Approximate values from a learned model for real and hypothetical materials.

With ML-r2SCAN+rVV10 with HSE06 band edges, we obtain for Pb(111) on a corundum-type In2O3(01−12) substrate an n-type Schottky barrier height of -0.23 eV.